Surrogate-model predictions for materials that may not exist.

Q: What does ML-DFT-r2SCAN give for orthorhombic SrVO2(SeO3)F (Pbca, #61)?
A: The mh is 6 m₀.

Task: estimate the ML-DFT-r2SCAN result for a rhombohedral germanium triphosphide(01-12) slab (R-3m, #166).
Answer: surface energy 0.4 J/m^2